Estimated by a model fitted to DFT

surrogate HSE06 run on Hf0.5Zr0.5O2 in hafnia's polar orthorhombic form, with Hf and Zr in alternate (001) planes, carbon in place of one oxygen atom next to sulfur at an oxygen site finished: stabilization energy of the pair in C_O(+6) + S_O(+2) → C_O–S_O(+8) = -0.52 eV
estimated HSE06 run on monoclinic HfO2, first-neighbour pair formed by the C_Hf substitutional defect and Fe at a site normally held by Hf finished: binding energy (positive if they attract) (Fermi level at mid-gap) = 0.38 eV
surrogate HSE06 run on rutile SnO2, complex of a magnesium atom occupying a tin site and a Fe_i interstitial finished: binding energy (positive if they attract) (Mg_Sn(-2) + Fe_i(+2) → Mg_Sn–Fe_i(0)) = 2.78 eV
surrogate HSE06 run on cubic BAs in F-43m, Si-on-B substitution in the first coordination shell of an extra Mn atom between lattice sites finished: fixed-charge binding energy (q = +2) = -0.44 eV
ML-estimated HSE06 run on β-Ga2O3, S_O substitution paired with tellurium replacing an oxygen atom finished: binding energy of the complex formed via S_O(+2) + Te_O(+2) → S_O–Te_O(+4) = 0.01 eV
estimated HSE06 run on InGaZnO4 in P2/m, As on O's site next to Nb on Ga's site, an ordered alloy finished: pair binding energy at total charge +2 = 0.23 eV
ML-estimated HSE06 run on fluorite CaF2, substitutional P on the Ca site immediately neighbouring a single Sn atom replacing Ca finished: complex binding energy for total charge +1 = 1.19 eV
ML-estimated HSE06 run on m-ZrO2, C on Zr's site next to a vacancy of Zr finished: binding energy of the pair in charge state -6 = -0.19 eV